These calculated values have been blurred a little, so none is exact

- monoclinic HfO2, Li_i interstitial beside Al substituting for Hf: approximate HSE06 binding energy in the neutral charge state 5.82 eV
- Hf0.5Zr0.5O2 in hafnia's polar orthorhombic form, with Hf and Zr in alternate (001) planes, H_i defect as a nearest neighbour of one Si atom in place of a host Hf atom: approximate HSE06 binding energy (positive if they attract) (Si_Hf(0) + H_i(+1) → Si_Hf–H_i(+1)) 0.72 eV